Output of a DFT surrogate for real and hypothetical materials

CaRhZn3 in I4mm / ML-DFT-r2SCAN / enthalpy of formation: -0.4 eV/atom
amorphous gallium-germanium-selenium (6 at.% Ga, 13 at.% Ge and 81 at.% Se) / ML-r²SCAN+rVV10 (remark: a learned potential made the glass) / elastic modulus: 14 GPa
a-Bi-Ta-Hf-O (cation ratio Bi:Ta:Hf = 73:22:5) / ML-DFT-r2SCAN (remark: a learned potential made the glass) / static dielectric constant ε_0: 27
MnO3 in Fd-3m / ML-DFT-r2SCAN / shear modulus of elasticity: 29 GPa
amorphous As3Te4Ga93 / an ML model of a learned potential / density: 4.8 g/cc
Al3SiCN3 in Cmc2_1, N self-interstitial (N(i)) / ML-r²SCAN with HSE06 band edges (remark: further charges may be stable) / transition level ε(1+/0) measured from the VBM: 1.9 eV
Dy2O2S in P63/mmc, (21-30) surface, from the bulk band edges / ML-DFT-r2SCAN (remark: 4f levels left out) / ionization potential: 5.1 eV
NaMg2AlTe4 in I-42m / ML-r²SCAN+rVV10 / predicted band gap: 2.8 eV
amorphous germanium-tellurium-sulfur (48 at.% Ge, 22 at.% Te and 30 at.% S) / ML-r²SCAN with HSE06's shift (remark: a learned potential made the glass; this method failed a lab check) / predicted Tauc bandgap E_g: 0.6 eV
2H delafossite AgAlO2(10-10) on monoclinic Ta2O5(100) / ML-r²SCAN+rVV10 (remark: this method failed a lab check) / work per unit area to separate the interface into two free surfaces: 0.8 J m-2
V4Fe23 in Pm-3n / ML-r²SCAN, quasi-harmonic to first order / average linear CTE at 300 K (r2SCAN): 10 ppm/°C
GaAs/In0.25Al0.75As0.5P0.5 on a (110) GaAs substrate / ML-HSE06 + SOC (remark: this method failed a lab check) / valence band lineup (GaAs measured from In0.25Al0.75As0.5P0.5): 0.6 eV